Surrogate-model predictions for known or invented materials (not calculations):

With ML-DFT (r2SCAN), we obtain for NaCaCuSi [Pmmn, orthorhombic] a Drude plasma energy ħΩ_p of 1.51 eV.
Calculations on ScNiBi(110) on SrSnO₃(010) with ML-r²SCAN+rVV10 with HSE06 band edges yield a valence band lineup (film measured from the substrate) of 3.72 eV.